ML-r2SCAN+rVV10 predicts that v_La (q = 0) in La₂ZnNiS₆ (P2₁) (La-rich) has a ΔEf of 8.25 eV.
ML-DFT (r2SCAN) gives amorphous Al53Lu17Hf16Ti14 oxide (remark: a learned potential made the glass) a static dielectric constant ε0 of 13.4.